| Crystal | Space group | Method | Result |
|---|---|---|---|
| sodium titanium fluoride (NaTiF₄) | Pbcn, orthorhombic | ML-r²SCAN+U and HSE06 | low-frequency dielectric constant 6.4 |
| P63/mmc InGaO3(10-12) on Pa-3 MgTe2(100) | - | ML-r²SCAN+rVV10 with HSE06 band edges | valence band offset ΔEv (positive if lower in MgTe₂) -3.2 eV |